Formula	Method	Remark	Work of separation [J/m²]
R3m MoS2(0001) with a P-43m Cu3VS4(110) overlayer	ML-r²SCAN+rVV10	this method failed a lab check	0.49
R-3m Sb2Te3(0001) on P6/mmm LaCu2(0001)	ML-r²SCAN+rVV10	this method failed a lab check	1.74
I4/mcm KInTe2(110) with a Fm-3m NaI(100) overlayer	ML-r²SCAN+rVV10	this method failed a lab check	0.20
Pm-3m YbPd(110) on Im-3m W(111)	ML-r²SCAN+rVV10	this method failed a lab check	3.21
P4_2/mnm ZnF2(110) with a P6_222 NbSi2(0001) overlayer	ML-r²SCAN+rVV10	this method failed a lab check	0.97
R-3c GaF3(0001) with an Im-3m Ta(111) overlayer, lattice match 3	ML-r²SCAN+rVV10	this method failed a lab check	2.63
Fm-3m HoTe(100) with a P6_3/mmc C(0001) overlayer	ML-r²SCAN+rVV10	this method failed a lab check	0.48
P6_3/mmc Nb2AlC(0001) with a P-31m Ta2N(0001) overlayer	ML-r²SCAN+rVV10	this method failed a lab check	6.03
Pnma Pd3B(001) with a Pnnm NiSb2(110) overlayer	ML-r²SCAN+rVV10	this method failed a lab check	2.34
Im-3m Fe(111) with an I4/mcm V5Si3(100) overlayer	ML-r²SCAN+rVV10	this method failed a lab check	5.11
I4/mmm Ba4As2O(001) with a Pmc2_1 AlGaN2(100) [wurtzite (11-20)] overlayer	ML-r²SCAN+rVV10	this method failed a lab check	1.12
P6_3/mmc LaSeF(10-10) with a P-6m2 NbN(10-10) overlayer	ML-r²SCAN+rVV10	this method failed a lab check	0.51